Estimated by a model fitted to DFT

We ran ML-HSE06 hybrid DFT on the sodium–vacancy complex (Na_i–v_C) in 3C-carborundum (space group F-43m) and found that its pairing energy (isolated defects minus complex) for Fermi energy at mid-gap is -0.22 eV.
We ran surrogate HSE06 hybrid DFT on the germanium–silver complex (Ge_Mg–Ag_Mg) in B1 magnesium monoxide and found that its pairing energy (isolated defects minus complex) for (Ag_Mg-Ge_Mg)⁺² from Ag_Mg⁰ + Ge_Mg⁺² is 0.23 eV.
When the indium–gallium complex (In_Zn–Ga_Zn) in cubic zinc telluride is calculated with ML-estimated HSE06 hybrid DFT, the pairing energy (isolated defects minus complex) for (Ga_Zn-In_Zn)⁺² from Ga_Zn⁺¹ + In_Zn⁺¹ is -0.19 eV.
We ran surrogate HSE06 hybrid DFT on the nickel–fluorine complex (Ni_i–F_i) in wurtzite gallium mononitride and found that its pairing energy (isolated defects minus complex) for (F_i-Ni_i)⁰ from F_i⁻¹ + Ni_i⁺¹ is 0.91 eV.
We ran ML-predicted HSE06 hybrid DFT on Zn on Y's site next to interstitial N in cubic Y2O3 (space group Ia-3) and found that its pairing energy (isolated defects minus complex) for (Zn_Y-N_i)⁻¹ from Zn_Y⁻¹ + N_i⁰ is 0.83 eV.
When the vacancy–iron complex (v_P–Fe_In) in cubic indium monophosphide (space group F-43m) is calculated with surrogate HSE06 hybrid DFT, the pairing energy (isolated defects minus complex) for (Fe_In-v_P)⁻¹ from Fe_In⁻¹ + v_P⁰ is 0.76 eV.
We ran estimated HSE06 hybrid DFT on the cobalt–rhenium complex (Co_i–Re_In) in monoclinic indium gallium zinc oxide (InGaZnO4) (space group P2/m) (long-range-ordered alloy) and found that its pairing energy (isolated defects minus complex) for neutral pair from neutral constituents is 0.51 eV.
We ran estimated HSE06 hybrid DFT on substitutional vanadium adjacent to substitutional phosphorus in diamond (carbon) and found that its pairing energy (isolated defects minus complex) for (P_C-vanadium_C)⁺² from P_C⁺¹ + vanadium_C⁺¹ is -2 eV.